Approximate values from a learned model.

We ran ML-r2SCAN+rVV10 with HSE06 band edges on Al(001) on LaScO3(001) (orthorhombic perovskite structure) and found that its Schottky barrier to the conduction band is 1.67 eV.
We ran ML-r2SCAN+rVV10 with HSE06 band edges on Cu(111) on top of Y2O3(110) and found that its Schottky barrier to the conduction band is 2.49 eV.
We ran ML-r2SCAN+rVV10 with HSE06 band edges on Sc(0001) on top of BaF2(111) and found that its Schottky barrier to the conduction band is 1.54 eV.
We ran ML-r2SCAN+rVV10 with HSE06 band edges on Ga(010) on Hf-ended SrHfO3(101) (orthorhombic perovskite structure) and found that its Schottky barrier to the conduction band is 2.44 eV.
We ran ML-r2SCAN+rVV10 with HSE06 band edges on Ag(001) on Ca-ended CaSnO3(010) (orthorhombic perovskite structure) and found that its Schottky barrier to the conduction band is 0.95 eV.
When Cu(001) on top of Y2Si2O7(110) is calculated with ML-r2SCAN+rVV10 with HSE06 band edges, the Schottky barrier to the conduction band is 2.38 eV.
When Al(001) on SrMoO4(001) (scheelite structure) is calculated with ML-r2SCAN+rVV10 with HSE06 band edges, the Schottky barrier to the conduction band is 0.57 eV.
We ran ML-r2SCAN+rVV10 with HSE06 band edges on Ni(111) on top of PbWO4(001) and found that its Schottky barrier to the conduction band is 1.59 eV.
When RuAl(110) on top of SnO2(101) is calculated with ML-r2SCAN+rVV10 with HSE06 band edges, the Schottky barrier to the conduction band is -0.13 eV.
When Cu(111) on top of polar orthorhombic hafnia-type ZrO2(210) is calculated with ML-r2SCAN+rVV10 with HSE06 band edges, the Schottky barrier to the conduction band is 2.12 eV.
When CuPd(110) on top of BaWO4(001) is calculated with ML-r2SCAN+rVV10 with HSE06 band edges, the Schottky barrier to the conduction band is 2.40 eV.
We ran ML-r2SCAN+rVV10 with HSE06 band edges on Os(0001) on top of SnO2(110) and found that its Schottky barrier to the conduction band is 0.09 eV.
We ran ML-r2SCAN+rVV10 with HSE06 band edges on K(110) on top of SnO2-ended BaSnO3(001) and found that its Schottky barrier to the conduction band is -0.74 eV.
We ran ML-r2SCAN+rVV10 with HSE06 band edges on Pb(001) on CaTiO3(001) (orthorhombic perovskite structure) and found that its Schottky barrier to the conduction band is 0.31 eV.
We ran ML-r2SCAN+rVV10 with HSE06 band edges on Ag(001) on top of CaMoO4(112) and found that its Schottky barrier to the conduction band is 0.63 eV.
When Tl(0001) on top of Y2SiO5(001) is calculated with ML-r2SCAN+rVV10 with HSE06 band edges, the Schottky barrier to the conduction band is 2.98 eV.
When NiAl(110) on LaInO3(001) (orthorhombic perovskite structure) is calculated with ML-r2SCAN+rVV10 with HSE06 band edges, the Schottky barrier to the conduction band is 1.27 eV.
We ran ML-r2SCAN+rVV10 with HSE06 band edges on Ag(001) on LiF(110) (rock salt structure) and found that its Schottky barrier to the conduction band is 5.96 eV.
When Ag(001) on SiO2(110) (rutile structure) is calculated with ML-r2SCAN+rVV10 with HSE06 band edges, the Schottky barrier to the conduction band is 3.09 eV.
When Au(001) on top of LiGaO2(010) is calculated with ML-r2SCAN+rVV10 with HSE06 band edges, the Schottky barrier to the conduction band is 2.20 eV.
We ran ML-r2SCAN+rVV10 with HSE06 band edges on Cd(0001) on top of β-gallia-type Al2O3(100) and found that its Schottky barrier to the conduction band is 2.41 eV.
We ran ML-r2SCAN+rVV10 with HSE06 band edges on Sn(100) on top of Zr-ended SrZrO3(101) and found that its Schottky barrier to the conduction band is 1.78 eV.
When Na(110) on top of quartz-type SiO2(0001) is calculated with ML-r2SCAN+rVV10 with HSE06 band edges, the Schottky barrier to the conduction band is 0.83 eV.
When CuAu(101) on top of BiOCl(001) is calculated with ML-r2SCAN+rVV10 with HSE06 band edges, the Schottky barrier to the conduction band is 0.08 eV.